{"formula": "PrCuZn", "sg": "Pnma", "xc": "ML-r2SCAN+rVV10", "E_form [eV atom⁻¹]": -0.27}
{"formula": "TaNb2Pb(001) surface", "sg": "P4/nmm", "xc": "ML-r2SCAN", "specific surface energy [J/m²]": 0.16}
{"formula": "HgNiO(AsO4)", "sg": "P212121", "xc": "ML-r2SCAN+U", "E_form [eV atom⁻¹]": -1.04}
{"formula": "In0.125Al0.875As0.25P0.75/Al0.5Ga0.5P on Al0.4375Ga0.5625P(001)", "xc": "ML-HSE06 with spin–orbit coupling", "remark": "this method failed a lab check", "ΔEc (second layer relative to the first layer) [eV]": 0.25}
{"formula": "amorphous P nitride", "xc": "ML-r2SCAN+rVV10", "remark": "a learned potential made the glass", "elastic modulus [GPa]": 142}
{"formula": "CsSbH2Cl8", "sg": "P-1", "case": "Cs-site K", "xc": "ML-HSE06", "remark": "further charges may be stable", "(0/-1) level relative to the valence band maximum [eV]": 3.30}
{"formula": "MnGa2TeO8", "sg": "Cmmm", "xc": "ML-r2SCAN+U", "electron band mass [m₀]": 3.5}
{"formula": "Er8TiAl3Sb4", "sg": "P63/mmc", "xc": "ML-r2SCAN", "remark": "4f levels left out", "estimated bandgap energy [eV]": 0.00}